Machine-learning estimates, not calculations

Calculations on cubic InSb(100) with a monoclinic Pd5B2(201) overlayer with estimated r2SCAN+rVV10 (remark: this method failed a lab check: work of separation) yield a work of separation of 1.8 J/m2.
With estimated r2SCAN+rVV10, we obtain for Pd(111) on a ZrN(110) substrate (remark: this method has passed no lab check, and failed one on pairs that react) a work of separation of 3.82 J/m2.
With estimated r2SCAN+rVV10, we obtain for Mo(110) on Ta-ended Ta2N(10−11) (ε-Fe2N structure) (remark: this method has passed no lab check, and failed one on pairs that react) a work of separation of 4.8 J/m2.
Calculations on tetragonal MgSiAs2(110) with a cubic CoSi2(111) overlayer with estimated r2SCAN+rVV10 (remark: this method failed a lab check: work of separation) yield a work of separation of 1.51 J/m2.
With estimated r2SCAN+rVV10, we obtain for tetragonal Zr5Te4(100) with an orthorhombic Ag3Sn(100) overlayer a work of separation of 1.09 J/m2.
Calculations on tetragonal Sr3Ti2O7(001) with a CsCl-type TiTc(100) overlayer with estimated r2SCAN+rVV10 (remark: this method failed a lab check: work of separation) yield a work of separation of 1.44 J/m2.
Calculations on R32 Ni3Se2(10-11) on Pm-3m ScAl3(100) with estimated r2SCAN+rVV10 yield a work of separation of 2.27 J/m2.
With estimated r2SCAN+rVV10, we obtain for α-Tl(0001) with a cubic ThN(100) overlayer a work of separation of 1.34 J/m2.